ML-r²SCAN+rVV10 with HSE06 band edges predicts that Fm-3m KBr(100) on Fd-3m La2Zr2O7(110) has an Ev(film) - Ev(substrate) of 0.00 eV.